Rough figures, taken from calculations and perturbed at random

- IGZO [P2/m], N_O-N_O pair, ordered arrangement of the alloy atoms: approximate hybrid DFT (HSE06) complex binding energy for N_O^{1-} + N_O^{0} ⇌ (N_O-N_O)^{1-} (energy cost of separating the pair) -0.17 eV
- rhombohedral lithium tantalate, vacancy-mediated Cl diffusion on the O sublattice, q=+3: approximate hybrid DFT (HSE06) (remark: The guest and the vacancy have formal charges of one sign, so they may repel, and be kept together only by the definition) migration barrier in the (0 0 1) plane 1.61 eV
- zircon-type ZrSiO4, Cu_i migration, q=+1: approximate hybrid DFT (HSE06) migration barrier along [0 0 1] 0.14 eV
- wurtzite gallium(III) nitride [P63mc], Fe_Ga-Li_Ga pair: approximate hybrid DFT (HSE06) complex binding energy for Fe_Ga^{0} + Li_Ga^{0} ⇌ (Fe_Ga-Li_Ga)^{0} (energy cost of separating the pair) 0.72 eV
- α-quartz SiO2 [P3221], F on O's site next to Mg on Si's site: approximate hybrid DFT (HSE06) (remark: F_O–Mg_Si(-3) may not be converged; at or just beyond a band edge in HSE06) transition level ε(1-/3-) measured from the VBM 7.95 eV
- zinc-blende indium(III) phosphide, Be_In-P_In pair: approximate hybrid DFT (HSE06) transition level ε(0/1-) measured from the VBM 1.95 eV
- wurtzite zinc(II) oxide [P63mc], Li_Zn-N_O pair: approximate hybrid DFT (HSE06) (remark: Li_Zn probably holds its hole too weakly here) complex binding energy for Li_Zn^{1-} + N_O^{0} ⇌ (Li_Zn-N_O)^{1-} (energy cost of separating the pair) 0.59 eV
- wurtzite beryllia, vacancy-mediated F diffusion on the O sublattice, q=+3: approximate DFT (r2SCAN) (remark: The guest and the vacancy have formal charges of one sign, so they may repel, and be kept together only by the definition) migration barrier in the (0 0 1) plane 1.83 eV
- wurtzite AlN [P63mc], Li on Al's site next to Si on Al's site: approximate hybrid DFT (HSE06) complex binding energy for Li_Al^{1-} + Si_Al^{1+} ⇌ (Li_Al-Si_Al)^{0} (energy cost of separating the pair) 0.67 eV
- TiO2 [I41/amd], Mo migration by the interstitial mechanism, anatase, charge +4: approximate DFT (r2SCAN) (remark: If the spin changes on the way, to 2 unpaired electrons, the barrier in r2SCAN could be as low as 1.45 eV; If the spin changes on the way, to 2 unpaired electrons, the barrier in HSE06 could be as low as 1.45 eV) 3D migration barrier 1.81 eV
- bixbyite In2O3 [Ia-3], F on O's site next to Mg on In's site: approximate hybrid DFT (HSE06) complex binding energy for F_O^{1+} + Mg_In^{1-} ⇌ (F_O-Mg_In)^{0} (energy cost of separating the pair) 0.58 eV
- fcc copper, F_i migration: approximate DFT (r2SCAN) 3D migration barrier 0.06 eV
- diamond cubic Si [Fd-3m], In on Si's site next to interstitial Cu: approximate hybrid DFT (HSE06) (remark: at or just beyond a band edge in HSE06) transition level ε(1+/0) measured from the VBM -0.29 eV
- α-Al2O3 [R-3c], N on O's site next to Si on Al's site: approximate hybrid DFT (HSE06) transition level ε(3+/2+) measured from the VBM 0.26 eV
- 4H-silicon carbide, F_C-P_Si pair: approximate hybrid DFT (HSE06) complex binding energy for F_C^{1-} + P_Si^{1+} ⇌ (F_C-P_Si)^{0} (energy cost of separating the pair) 2.04 eV
- cassiterite (stannic oxide), Nb_Sn-V_O pair: approximate hybrid DFT (HSE06) complex binding energy for Nb_Sn^{1+} + V_O^{0} ⇌ (Nb_Sn-V_O)^{1+} (energy cost of separating the pair) -0.11 eV
- HfZrO4 [Pc], Si on Hf's site next to a vacancy of Zr, an ordered alloy: approximate hybrid DFT (HSE06) (remark: Si_Hf–v_Zr(0) can rearrange into a lower defect; the host may rearrange around Si_Hf–v_Zr(0); Si_Hf–v_Zr can rearrange into a lower defect; v_Zr(0) can rearrange into a lower defect; the host may rearrange around v_Zr(0); v_Zr can rearrange into a lower defect) complex binding energy for Fermi level at the host's own trapped hole's level (energy cost of separating the pair) 0.07 eV
- zinc-blende gallium(III) arsenide [F-43m], C_As-Ga_As pair: approximate hybrid DFT (HSE06) complex binding energy for neutral pair from neutral constituents (energy cost of separating the pair) 0.06 eV
- ferroelectric orthorhombic hafnia, La_Hf-Sr_Hf pair: approximate hybrid DFT (HSE06) (remark: the host may rearrange around La_Hf–Sr_Hf(0)) transition level ε(0/1-) measured from the VBM 0.59 eV
- β-silicon nitride, C_N-O_i pair: approximate hybrid DFT (HSE06) transition level ε(0/1-) measured from the VBM 0.76 eV
- CuAu-I ordered In0.5Ga0.5As, Si_In-V_In pair, ordered arrangement of the alloy atoms: approximate hybrid DFT (HSE06) (remark: v_In can rearrange into a lower defect) complex binding energy for Si_In^{1+} + V_In^{1-} ⇌ (Si_In-V_In)^{0} (energy cost of separating the pair) 1.05 eV
- carbon [Fd-3m], S_C-Sn_C pair: approximate hybrid DFT (HSE06) (remark: S_C–Sn_C(0) has rearranged away from the named sites; the host may rearrange around S_C–Sn_C(0); S_C–Sn_C(0) may not be converged; S_C–Sn_C(-1) has rearranged away from the named sites; the host may rearrange around S_C–Sn_C(-1); S_C–Sn_C(-1) may not be converged) transition level ε(0/1-) measured from the VBM 3.39 eV
- diamond-cubic germanium [Fd-3m], B_Ge-O_i pair: approximate hybrid DFT (HSE06) complex binding energy for B_Ge^{1-} + O_i^{0} ⇌ (B_Ge-O_i)^{1-} (energy cost of separating the pair) 1.12 eV
- h-boron nitride, Si_B-H_i pair: approximate hybrid DFT (HSE06) complex binding energy for Fermi energy at the valence band edge (energy cost of separating the pair) -0.26 eV